# A fitted model's guesses for known or invented materials (not first-principles results)

[ML-r2SCAN+rVV10] MgO (100) [Fm3̄m]/MgS (100) [Fm3̄m] stack: shortest distance across the interface = 2.21 Å
[ML-r2SCAN+rVV10] MnAs (101̄0) [P6₃/mmc]/WSi₂ (001) [I4/mmm] stack: shortest distance across the interface = 2.32 Å
[ML-r2SCAN+rVV10] CdSiAs₂ (110) [I4̄2d]/AlAs (110) [F4̄3m] stack: shortest distance across the interface = 2.40 Å
[ML-r2SCAN+rVV10] In (101) [I4/mmm]/ZnAl₂S₄ (100) [Fd3̄m] stack: shortest distance across the interface = 2.65 Å